Rough figures, taken from calculations and perturbed at random

approximate HSE predicts that the complex formed by the Al vacancy and a H interstitial (V(Al)–H(i)) in cubic aluminium arsenide (remark: v_Al–H_i can rearrange into a lower defect) has a transition level above valence band (0/-1) of 0.41 eV.
approximate HSE gives the complex formed by a Zn-for-In substitution and a Zn-for-In substitution (Zn(In)–Zn(In)) in ZB indium monophosphide (remark: the host may rearrange around Zn_In–Zn_In(0)) a transition level above valence band (0/-2) of -0.18 eV.
approximate HSE gives the W vacancy (V(W)) in 2H-tungsten(IV) selenide (#194) a transition level above valence band (0/-1) of 0.87 eV.
approximate HSE predicts that Si on La's site next to Sr on La's site in hexagonal La2O3 (P-3m1) (remark: the host may rearrange around Si_La–Sr_La(+2)) has a transition level above valence band (+2/+1) of 0.45 eV.